Calculated results with some random noise added

approximate r2SCAN gives Cr substituting Nb and migrating via a Nb vacancy in Nb (space group Im-3m) (bcc) a diffusion barrier (in all three dimensions) of 0.44 eV.

approximate r2SCAN gives In_Ni with a neighbouring V_Ni in NiSi2 (fluorite-type) (remark: In r2SCAN the search met a form with two or more host atoms on other elements' sites, 3.3 eV under the path's top) an energy barrier for diffusion (excluding formation) (in all three dimensions) of 3.83 eV.

approximate r2SCAN predicts that migration of interstitial indium in Al2O3 (space group C2/m) (θ-phase, charge +3) (remark: The r2SCAN search in the smaller supercell gave a path whose top lies 0.5 eV above this path's highest saddle in that same cell; In r2SCAN a form with the displaced host atom further from the guest, or the host further rearranged, lies up to 0.5 eV below the lowest compact form; The r2SCAN search in 100 sites also met a path whose top is at only about 0.8 eV) has an energy barrier for diffusion (excluding formation) (along [0 1 0]) of 0.34 eV.

approximate r2SCAN gives O-site Cl with an adjacent O vacancy with charge +3 in MgO (rock-salt) a hopping barrier for long-range diffusion (in all three dimensions) of 1.8 eV.

approximate HSE06 gives Co migration by the interstitial mechanism in GaAs (space group F-43m) (zinc-blende, charge +1, unpaired electrons: 2) (remark: The search reached its limit of time before it had tried every likely hop, so a lower path is likelier than usual) a migration barrier (in all three dimensions) of 0.86 eV.

approximate HSE06 predicts that Mo on interstitial sites in the +2 charge state in cuprite Cu2O (remark: The search reached its limit of time before it had tried every likely hop, so a lower path is likelier than usual) has a long-range migration barrier (in all three dimensions) of 1 eV.

approximate HSE06 gives migration of interstitial Co in SnO (space group P4/nmm) (tetragonal, charge +1, unpaired electrons: 2) a diffusion barrier (within the (0 0 1) plane) of 0.44 eV.

approximate r2SCAN gives the +3 state of Sb on interstitial sites in SnO2 (rutile) a migration barrier (along [1 -1 0]) of 1.63 eV.

approximate HSE06 gives La(Ti) diffusing via V(Ti) with charge -5 in TiO2 (space group P42/mnm) (rutile) (remark: The guest and the vacancy have formal charges of one sign, so they may repel, and be kept together only by the definition) an energy barrier for diffusion (excluding formation) (in all three dimensions) of 2.18 eV.

approximate r2SCAN predicts that vacancy-mediated Ca diffusion in In2O3 (space group Ia-3) (bixbyite, on In's site, paired with a vacancy of In, charge -4) (remark: The guest and the vacancy have formal charges of one sign, so they may repel, and be kept together only by the definition) has a long-range migration barrier (in all three dimensions) of 2.36 eV.

approximate r2SCAN predicts that As_int with charge -1 in Y2O3 (bixbyite) has a rate-limiting migration barrier (in all three dimensions) of 0.99 eV.

approximate HSE06 gives the 0 state of Fe interstitial in hafnon, HfSiO4 (unpaired electrons: 2) a hopping barrier for long-range diffusion (along [0 0 1]) of 1.07 eV.